| formula | symmetry | case | method | remark | result |
|---|---|---|---|---|---|
| hexagonal AsAuC2Zr4(11-24) slab | P-6m2, no. 187 | - | ML-DFT-r2SCAN | - | WF 3.6 eV |
| Y7LaO12 | R-3 | (2-1-16) surface | ML-DFT-r2SCAN | - | ionization potential 4.7 eV |
| In0.5Ga0.5Sb/MgTe on AlSb(110) | - | - | ML-HSE06 + spin-orbit coupling | this method failed a lab check | barrier height for holes going from In0.5Ga0.5Sb to MgTe 1.6 eV |
| orthorhombic As3Fe4Ga4O18Ru | Pbam, no. 55 | - | ML-r2SCAN+U | - | conduction-band effective mass 4 m0 |
| S0.43As0.23Si0.22Te0.12 glass | - | - | an ML model of a learned potential | - | ρ 2.8 g/cm³ |
| BaNb2GeO8 | I-4 | - | ML-DFT-HSE06 | - | ε∞ 3.5 |
| trigonal NaO4PRa | P3m1, no. 156 | - | ML-DFT-r2SCAN | without LO-TO splitting | maximum zone-center phonon frequency (no LO-TO splitting) 1067 cm-1 |
| amorphous As6Ge94 | - | - | ML-r2SCAN+rVV10 | a learned potential made the glass | Young's modulus 75 GPa |
| film of crystalline Hf3Al on a-ZrO2 | - | - | ML-DFT-r2SCAN | a learned potential made the glass | unrelaxed work of adhesion 4.4 J m-2 |
| Si0.78Sr0.22Ox glass | - | - | ML-r2SCAN+rVV10 | a learned potential made the glass | E_form -3.1 eV atom⁻¹ |
| Ni(001) coating on cubic perovskite-type KTaO3(110) | - | - | ML-r2SCAN+rVV10 | this method failed a lab check | work of separation 1.4 J m-2 |
| TaCr2 on Si(110) | - | - | ML-r2SCAN with HSE06 band edges | this method failed a lab check | n-type SBH 0.5 eV |
| hexagonal Ti(10-10) contact on hexagonal MoTe2(0001) | - | - | ML-r2SCAN+rVV10 with HSE06 band edges | this method failed a lab check | n-type SBH 0.5 eV |
| cubic AlNb3 | Pm-3n, no. 223 | neutral niobium-site vacancy, Nb-rich | ML-DFT-r2SCAN | - | E_form 2.2 eV |
| tetragonal Pt9Sc2Zn(211) slab | P4/mmm, no. 123 | - | ML-DFT-r2SCAN | - | WF 4.7 eV |
| WMo3Se4S4 | P-6m2 | (10-10) surface, from the bulk band edges | ML-DFT-HSE06 | - | ionization potential 5.3 eV |